Estimates only: a machine-learned model predicted what each named method would give, and no value below is a calculation or measurement. Some random noise has been added.

In surrogate r2SCAN, the relaxed interfacial work of separation associated with Sb (0001) on Ta₂O₅ (100) with a sheet density of 5.6e14 Ti atoms per cm² trapped beneath the film (remark: not checked against measurements) is 0.7 J/m^2.
Going by surrogate r2SCAN, the film-substrate work of separation (including relaxation, with the impurity remaining on the surface where it is more stable) for Zn (0001) in contact with corundum-type Al₂O₃ (0001) across an interface containing N at 11.5 atoms per nm² (remark: not checked against measurements) should be about 1.2 J/m^2.
Density functional theory with surrogate r2SCAN puts the work of separation for the Mo (110)-on-KCl (001) interface carrying an amount of Al equivalent to 0.82 ML (remark: not checked against measurements) at about 0.3 J/m^2.
The surrogate r2SCAN+rVV10 data give the relaxed separation work (lower of the values for leaving the impurity on the film or on the substrate) for the Bi (0001)/VC (001) interface after the addition of an amount of F equivalent to 1/2 ML (remark: this method has passed no lab check, and failed one on pairs that react) as 0.6 J/m^2.
Evaluating the relaxed adhesion energy (work per area to split the interface, minimized over which surface keeps the impurity) for CuAu (101) on C49-type TiSi₂ (010) with 1.1e15 S atoms per square centimetre where the two meet (remark: not checked against measurements) with surrogate r2SCAN gives 0.4 J/m^2.
In the surrogate r2SCAN+rVV10 description of the interface between Ir (111) and O-terminated PtCoO₂ (0001) containing N impurities at 1.3e15 cm⁻² (remark: this method has passed no lab check, and failed one on pairs that react), the interfacial work of separation is 0.4 J/m^2.
System: the interface between Sn (100) and corundum-type Al₂O₃ (0001) containing an amount of C equivalent to 3/4 ML (remark: this method failed a lab check: a work of adhesion's change between two substrates); functional: surrogate r2SCAN+rVV10; work of adhesion (energy per area to part the interface into relaxed surfaces, leaving the impurity where the energy is lower): about 1.2 J/m^2.
For Ag (111)/baddeleyite-type HfO₂ (001) with a sheet density of 3.2e14 Mn atoms per cm² between film and substrate (remark: not checked against measurements), we find the surrogate r2SCAN interfacial work of separation (both surfaces relaxed, impurity retained by the one that binds it more strongly) to be 0.9 J/m^2.
Using surrogate r2SCAN, we find that the relaxed separation work (lower of the values for leaving the impurity on the film or on the substrate) for Ta (110) in contact with WSi₂ (101) across an interface containing 13.6 atoms of C per square nanometre (remark: not checked against measurements) is about 1.67 J/m^2.
For a system consisting of Nb (110) deposited over Cl at a coverage of 0.94 ML on Ti-terminated Ti₅Si₃ (0001) (remark: this method has passed no lab check, and failed one on pairs that react), the surrogate r2SCAN+rVV10 relaxed work of separation (impurity left on the energetically preferred surface) is about 1.8 J/m^2.
For reference, the surrogate r2SCAN relaxed separation work for the W (110)/Pd₂Si (0001) interface after the addition of N at an areal density of 5.5 nm^-2 (remark: not checked against measurements) is about 1.8 J/m^2.
For Bi (0001) on La₂O₃ (0001) with H at a dose of 1.2e15 cm^-2 trapped beneath the film (remark: this method failed a lab check: a work of adhesion's change between two substrates), the surrogate r2SCAN+rVV10 work of separation after relaxation is about 0.3 J/m^2.
For reference, the surrogate r2SCAN interfacial work of separation (both surfaces relaxed, impurity retained by the one that binds it more strongly) for In (101)/BaWO₄ (001) with H at a dose of 4.8e14 cm^-2 between film and substrate (remark: not checked against measurements) is about 0.14 J/m^2.
If surrogate r2SCAN is used for Ir (111)/RuO₂ (110) with 6.4 atoms of F per square nanometre between film and substrate (remark: not checked against measurements), the resulting work of separation (relaxed, with the impurity staying on whichever surface gives the lower energy) is 1.28 J/m^2.
Density functional theory with surrogate r2SCAN puts the relaxed separation work (lower of the values for leaving the impurity on the film or on the substrate) for RuAl (110) on Hf-terminated SrHfO₃ (101) with O impurities at 1.1e15 cm⁻² between them (remark: not checked against measurements) at 1.11 J/m^2.
What does surrogate r2SCAN give for the relaxed work of adhesion of the Pd (001)/Sr-terminated SrHfO₃ (101) junction incorporating C impurities at 3.0e14 cm⁻² (remark: not checked against measurements)? about 0.86 J/m^2.
Turning to Ni (001) on LiTaO₃ (112̄0) with C at 1/4 monolayer coverage trapped beneath the film (remark: not checked against measurements), the surrogate r2SCAN relaxed interfacial work of separation amounts to 0.6 J/m^2.
When the Ru (0001)/Ta₂C (011̄2) interface with O impurities at 1.2e15 cm⁻² (remark: not checked against measurements) is treated with surrogate r2SCAN, the separation energy per unit area (after relaxation, impurity kept on the side that minimizes the energy) is about 0.9 J/m^2.
